Machine-learning estimates, not calculations

Q: What does ML-HSE06 give for the Sc_Al substitutional defect with Cl substituting for O as its nearest neighbour in α-Al2O3 (remark: shallow levels aren't counted)?
A: The +2/+1 transition level relative to the CBM (downward) is 7.85 eV.

Task: estimate the ML-predicted HSE06 result for Fe on B's site next to a vacancy of B in cubic BN (remark: shallow levels aren't counted).
Answer: CBM-referenced depth of ε(-1/-2) 2.8 eV

Task: estimate the ML-HSE06 result for a Cr_i interstitial next to a F_i interstitial in Si-I (remark: shallow levels aren't counted).
Answer: energy of the +2/0 transition below the conduction band bottom 0.9 eV

Task: estimate the estimated HSE06 result for Mg on Si's site next to S on C's site in 4H-SiC (remark: shallow levels aren't counted).
Answer: +1/0 transition level relative to the CBM (downward) 2.8 eV